Crystal, Symmetry, System, Theory, Remark, Result
ZrC (100)/single-layer ZrNCl contact, -, -, ML-r²SCAN+rVV10 with HSE06 band edges, this method failed a lab check, electron Schottky barrier 0.05 eV
CaCrSiO5, No. 15, -, "ML-r²SCAN, quasi-harmonic to first order", -, α_V/3 at room temperature (r2SCAN) 7.5 ppm/K
"LaGaxSc1−xO3 (x = 0.75)/LaGaxSc1−xO3 (x = 0.5) heterostructure, pseudomorphic on K0.5Ag0.5TaO3(001)", -, -, an ML model of a dielectric-dependent hybrid with spin–orbit coupling, this method failed a lab check, VBO (first layer − the second layer) -0.01 eV
Ni6PtO8, Fm-3m, -, ML-r2SCAN, -, K_0 181 GPa
trigonal PtSe2 (0001) on top of cubic GaP (100), -, -, ML-r²SCAN+rVV10 with HSE06 band edges, this method failed a lab check, electron Schottky barrier 1.90 eV
AlIn16Ga3, P-6m2, (10-10) surface, ML-r²SCAN+rVV10, -, WF 4.06 eV
amorphous 47Al2O3–38K2O–10P2O5–5B2O3 (mol%), -, -, ML-r²SCAN with HSE06's shift, a learned potential made the glass; this method failed a lab check, estimated Tauc bandgap E_g 5.35 eV
Fm-3m VH2(111) on P42/mnm RuIn3(001), -, -, ML-r²SCAN+rVV10 with HSE06 band edges, this method failed a lab check, electron Schottky barrier 0.31 eV
"KNbO3/KNbxSb1−xO3 (x = 0.75) heterostructure, pseudomorphic on BaZr0.25Ge0.75O3(001)", -, -, an ML model of a dielectric-dependent hybrid with spin–orbit coupling, this method failed a lab check, CBO (second layer − the first layer) 0.08 eV
ZnGa2SeS3, No. 1, -, ML-r2SCAN, -, ε_s 8.8
a-Al0.62La0.38O0.689N0.541, -, -, ML-r2SCAN, a learned potential made the glass, static dielectric constant ε_0 17.5
Gd4W4GeO20, I41/a, -, ML-r2SCAN, -, formation energy per atom -2.90 eV atom⁻¹